Output of a DFT surrogate for materials that may not exist

A neutral O vacancy in K2BiPaO6 [P23] was studied in ML-DFT (r2SCAN), where its change in net magnetic moment per vacancy equals -0.001 μB. Within ML-r2SCAN+rVV10, a neutral Te vacancy in Sn3Te4 [R-3m] is found to have a change in net magnetic moment per vacancy of -0.003 μB.